{"formula": "Rb2Mg3SiAs4", "sg": "R-3, No. 148", "xc": "ML-r²SCAN+rVV10", "mh* [m_0]": 1.0}
{"formula": "LiGaSi2O6 clinopyroxene", "sg": "C2/c, No. 15", "xc": "ML-r²SCAN+rVV10", "mh* [m_0]": 4}
{"formula": "Rb3K2AtO6", "sg": "C2/m, No. 12", "xc": "ML-r2SCAN", "mh* [m_0]": 10}
{"formula": "ZnAlF5", "sg": "P2_12_12_1, No. 19", "xc": "ML-r2SCAN", "mh* [m_0]": 11}
{"formula": "La2MnSe4", "sg": "Cm, No. 8", "xc": "ML-r2SCAN", "mh* [m_0]": 1.6}
{"formula": "Ba2LuAsO6", "sg": "Fm-3m, No. 225", "xc": "ML-r2SCAN", "mh* [m_0]": 2.3}
{"formula": "La5Zn5S2N5O3", "sg": "Pca2_1, No. 29", "xc": "ML-r2SCAN", "mh* [m_0]": 0.8}
{"formula": "Rb2SeF6", "sg": "Fm-3m, No. 225", "xc": "ML-r²SCAN+rVV10", "mh* [m_0]": 9}
{"formula": "Ac2Mn4Ag2Te2Au2S9", "sg": "P-421m", "xc": "ML-r²SCAN+rVV10", "mh* [m_0]": 1.4}
{"formula": "RbIn4Co2Se4O4", "sg": "I4mm, No. 107", "xc": "ML-r²SCAN+rVV10", "mh* [m_0]": 2.2}
{"formula": "AgNbO3", "sg": "R-3", "xc": "ML-r2SCAN", "mh* [m_0]": 2.9}
{"formula": "Cd4SbPI2", "sg": "Pc", "xc": "ML-r²SCAN+rVV10", "mh* [m_0]": 0.8}
{"formula": "Ba3SrTa2N6", "sg": "P-3m1", "xc": "ML-r2SCAN", "mh* [m_0]": 1.2}
{"formula": "KSbSe2", "sg": "C2/c, No. 15", "xc": "ML-r2SCAN", "mh* [m_0]": 0.8}
{"formula": "Ba2NbGa2RhO10", "sg": "C2", "xc": "ML-r2SCAN", "mh* [m_0]": 7}
{"formula": "NaZnHf2F11", "sg": "C2/m, No. 12", "xc": "ML-r2SCAN", "mh* [m_0]": 7}
{"formula": "Cs2Ag2BaCl6", "sg": "C2/m, No. 12", "xc": "ML-r²SCAN+rVV10", "mh* [m_0]": 2.8}
{"formula": "Sm2Te4O11", "sg": "C2/c, No. 15", "xc": "ML-r2SCAN", "mh* [m_0]": 2.5}
{"formula": "Cs2TaCl6", "sg": "Fm-3m, No. 225", "xc": "ML-r²SCAN+rVV10", "mh* [m_0]": 9}
{"formula": "SmMoO4Cl", "sg": "P2_1/c, No. 14", "xc": "ML-r2SCAN", "mh* [m_0]": 1.7}
{"formula": "CrSnF7", "sg": "P-1, No. 2", "xc": "ML-r²SCAN+U", "mh* [m_0]": 21}
{"formula": "HgSr(CN2)2", "sg": "Pbcn, No. 60", "xc": "ML-r2SCAN", "mh* [m_0]": 1.7}
{"formula": "Fr2Al6PbF23", "sg": "Pm", "xc": "ML-r2SCAN", "mh* [m_0]": 14}
{"formula": "Ca2Gd4Al7Si3O23N", "sg": "C2", "xc": "ML-r2SCAN", "mh* [m_0]": 10}